Machine-learning estimates for materials that may not exist

PbZrO₃(001)/LaOF(100) heterointerface by ML-r2SCAN+rVV10 with HSE06 band edges => valence band discontinuity ΔEv (positive if higher in PbZrO₃) 0.77 eV